Rough figures, taken from calculations and perturbed at random

## monoclinic HfO2, Ta substituting for Hf beside Lu at a Hf site
approximate HSE06 results
(+1/0) level measured from the valence band maximum: 0.52 eV